formula  space group  functional  effective mass of the electron polaron [mₑ]
Li2 Sr1 Te2  Pnma  ML-r²SCAN+rVV10 and r²SCAN  0.76
Ba1 Ca1 Mg1 P1 Sb1  Cmc2_1  ML-r²SCAN+rVV10 and r²SCAN  0.42
Cd1 Cs2 O2  Pbcn  ML-DFT (r2SCAN)  0.62
Ag1 B1 Mg2 S4  I-42m  ML-r²SCAN+rVV10 and r²SCAN  0.396
Ca3Zn3AsF15  P212121  ML-DFT (r2SCAN)  14.0
Sb2 Se7 Sn1 Te3  P321  ML-r²SCAN+rVV10 and r²SCAN  0.275
Ag1 K3 S2  Ibam  ML-DFT (r2SCAN)  0.62
As1 Se1  R3m  ML-r²SCAN+rVV10 and r²SCAN  0.193
AgHg2GaTe4  I-42m  ML-r²SCAN+rVV10 and r²SCAN  0.0392
CsPrBr4  P4/nbm  ML-r²SCAN+rVV10 and r²SCAN  3.35
Ga2 In1 Sb3  I-4m2  ML-r²SCAN+rVV10 and r²SCAN  0.0380
O10 Sb2 Sn1 Y6 Zr1  P2_1  ML-DFT (r2SCAN)  1.36
F6 Pd1 Sr1 Zn1  P312  ML-DFT (r2SCAN)  14.0
Mg8ZnSe9  P3m1  ML-r²SCAN+rVV10 and r²SCAN  0.234
Ag1 N2 Nb1  R-3m  ML-DFT (r2SCAN)  0.45
HgZn3Se4  Pmn21  ML-DFT (r2SCAN)  0.103